Predictions of a model fitted to DFT for possibly hypothetical materials.

With ML-r2SCAN, we obtain for Ir3Ge (I4/mcm) an ε″ (interband, 5 eV) of 10.7.